Estimates, from a fitted model

Columns: ML-estimated Debye temperature Θ_D [kelvin]; ML-estimated volume per atom [Å³]; ML-estimated Young's modulus [GPa]; ML-estimated bulk modulus [GPa]; ML-estimated highest phonon frequency [THz]
Ta1.8Zr0.2C0.963 [P-3m1, trigonal] is 413 14.0 336 249 20
EuSe4As2 is 181 26 39.2 30.4 7.8
Bi0.8Au0.2 is 107 29 33.7 49.9 3.3
GdCu2P2 is 327 16.3 140 100 11
Mg0.06Ca0.94HfO3 is 516 12.7 236 165 24
CrFe2CoAs4P is 426 14.2 211 137 12
Ce0.8La0.2Cd0.7Sb2 is 204 28 76 63 5.2
Hf3Sb2 is 220 22 133 114 6.4